Approximate values: calculated results with some random noise added.

For a system consisting of Tl substituting for Ge or Si at the Ge/Si(111) heterointerface (1.95×10¹⁴ cm⁻²), the approximate HSE06 hybrid DFT segregation energy from bulk Si is about -0.39 eV.
With exchange and correlation described by approximate r2SCAN meta-GGA, the segregation energy E$_{seg}$ from the Si$_{0.5}$Ge$_{0.5}$ interior for the hydrogen interstitial defect at the interface formed by Si$_{0.5}$Ge$_{0.5}$ on the (001) face of silicon (1.69×10¹⁴ cm⁻²) (remark: the alloy is an ordered stand-in) is -0.17 eV.
If you need the segregation energy from bulk Ge for substitutional Tl on Ge or Si sites at the Si$_{0.5}$Ge$_{0.5}$/Ge(001) interface (1.55×10¹⁴ cm⁻²) (remark: the alloy is an ordered stand-in), approximate r2SCAN meta-GGA gives about -0.05 eV.
As for S in place of Ge or Si at the interface of Si0.5Ge0.5 on Si(001) (1.69×10¹⁴ per cm²) (remark: the alloy is an ordered stand-in), the segregation energy from bulk Si with approximate r2SCAN meta-GGA comes out at about -0.05 eV.
With the approximate HSE06 hybrid DFT functional, the segregation energy E$_{seg}$ from the GaAs interior for Al in place of Ga or In at the interface of In0.25Ga0.75As on GaAs(001) (1.56×10¹⁴ per cm²) works out to 0.06 eV.
The approximate HSE06 hybrid DFT data give the segregation energy E$_{seg}$ from the InP interior for substitutional C on the As or P site at the In$_{0.5}$Al$_{0.5}$As/InP(001) heterointerface (1.43×10¹⁴ cm⁻²) as -0.35 eV.
Within the approximate r2SCAN meta-GGA approximation, the segregation energy from bulk Ge for the Ge/Si$_{0.25}$Ge$_{0.75}$(001) heterojunction with an interfacial Ge or Si atom replaced by Sb (0.79×10¹⁴ cm⁻²) (remark: the alloy is an ordered stand-in) takes the value about 0.06 eV.
For the segregation energy E$_{seg}$ from the In$_{0.5}$Al$_{0.5}$P interior of O in place of P at the interface of In0.5Al0.5P on In0.5Ga0.5P(001) (1.55×10¹⁴ per cm²), approximate r2SCAN meta-GGA yields about -0.07 eV.
When Zn substituting for Ge or Si at the Ge/Si(110) heterointerface (1.59×10¹⁴ cm⁻²) is treated with approximate HSE06 hybrid DFT, the segregation energy from bulk Ge is about 0.08 eV.
According to approximate r2SCAN meta-GGA, the segregation energy from bulk Ge for GaAs on Ge(001) with Sb incorporated on Ge sites at the interface (1.55×10¹⁴ cm⁻²) equals about -0.11 eV.
